Estimated by a model fitted to DFT

* Gd2O3(110) on top of Ga2AsP(112) [zincblende (110)]: estimated r²SCAN+rVV10 work of separation 1.3 J m⁻²